formula  space group  theory  predicted band gap including spin-orbit coupling [eV]
SrPtGa4  #51  ML-r2SCAN  0.00
Ge23Si2As12P11  #8  ML-HSE06  0.42